This document contains no calculations or measurements, only machine-learned estimates of what each named method would give. Some random noise has been added.

The estimated HSE06 number for the binding energy for neutral defects (energy cost of separating the pair) of a Bi atom occupying a Ge lattice site complexed with an interstitial N atom in zinc-blende Si0.5Ge0.5 (atomically ordered alloy) is about 0.93 eV.
Turning to the gallium-yttrium pair (Ga(Si)–Y(Si)) in zincblende SiGe (F-43m, cubic, an ordered alloy), the estimated HSE06 Eb (> 0 is attractive) for neutral defects amounts to 0.5 eV.
Using estimated HSE06, we find that the complex binding energy (neutral pair from neutral constituents, energy released on pairing) for the Cr-Cu pair (Cr_i–Cu_i) in zinc blende Si0.5Ge0.5 (compositionally ordered alloy) is 0.1 eV.
Estimated complex binding energy (isolated defects minus complex) for neutral defects for a complex of a selenium atom occupying a silicon lattice site and an oxygen atom occupying a germanium lattice site ($\mathrm{Se_{Si}}$–$\mathrm{O_{Ge}}$) in zincblende SiGe (an ordered alloy) (estimated HSE06): 2.1 eV.
We report the estimated HSE06 binding energy (positive if they attract) (between neutral defects) for Ti on Ge's site next to interstitial Hf in diamond-cubic Ge (Fd-3m) as 1.2 eV.
The binding energy of the added interstitial for one Ta atom in an interstitial position held at the vacancy-centred Bi2V cluster in diamond cubic Si (Fd-3m, no. 227) (remark: all defects neutral), according to estimated HSE06, is 2.1 eV.
For Ba at a substitutional site next to the Cr interstitial (Ba_Ge–Cr_i) in diamond-cubic Ge, the E_b (isolated defects minus complex) for neutral pair from neutral constituents expected from estimated HSE06 is 1.9 eV.
For Au on Ge's site next to interstitial Co in zinc-blende SiGe (F-43m, an ordered alloy), we find the estimated HSE06 binding energy (positive if they attract) (between neutral defects) to be about 1.01 eV.
Estimated HSE06 puts the binding energy (positive if they attract) (between neutral defects) for Ag on Si's site next to Li on Ge's site in zinc-blende SiGe (F-43m, an ordered alloy) at 1.40 eV.
